Estimates, from a fitted model

For each compound: ML-estimated refraction index; ML-estimated thermal conductivity [W/(m K)]
CdIrO3: 2.62 4.71
Cu0.0589Be0.5301Cd0.292Sr0.119F2: 1.39 2.16
BiSc3(BO3)4: 1.96 4.10
Fd-3 Na3MgP2BrO6: 1.55 1.62
SbF5: 1.38 2.57
Ir0.06Co0.94O2: 3.28 16.1
Ti4WCl6: 2.44 1.76
Cu2BiI4: 2.92 0.51